Compound & Symmetry & Case & Method & Remark & Defect formation energy of the +1 charge state for E_F at the valence band edge [eV] \\
\hline
cubic HgTe & F-43m & gallium at the mercury position (Ga_Hg), in the growth that favours it most & ML-r2SCAN with HSE06 band edges & further charges may be stable & -0.21 \\